# Output of a DFT surrogate for known or invented materials (not simulated directly)

When monolayer ZrS3 on Ni(111) is calculated with ML-r²SCAN+rVV10, the unrelaxed interfacial cleavage energy is 2.45 J/m².
When CH6GeI3N3 (P21/c) is calculated with ML-r2SCAN, the bulk elastic modulus is 10.3 GPa.
We ran ML-r²SCAN, quasi-harmonic to first order on K2ScCu9Au4 (Pmmm, #47) and found that its r²SCAN orientation-averaged coefficient of linear thermal expansion at 300 K is 18.5 ppm/K.
When the interface between Cr(110) and rutile-structured GeO2(110) is calculated with ML-r²SCAN+rVV10 with HSE06 band edges, the electron Schottky barrier is 0.67 eV.
When a missing Si atom (v(Si)) in PuZr4SiO12 (Cmce, #64) is calculated with ML-HSE06 (remark: further charges may be stable), the donor level (0/+) above Ev is 1.11 eV.
We ran ML-r²SCAN+U on CoSe2IO8 (C2/m) and found that its electron effective mass is 1.75 m_0.
We ran ML-PBEsol on the (100) face of LaMgPd5P2 (P4/mmm, #123) and found that its surface energy is 1.37 J/m².
We ran ML-r²SCAN+rVV10 on amorphous silicon aluminum boron oxynitride (Al/(Si+Al+B) = 0.22, B/(Si+Al+B) = 0.22, N/(N+O) = 0.45) (remark: a learned potential made the glass) and found that its mass per unit volume is 2.64 g cm⁻³.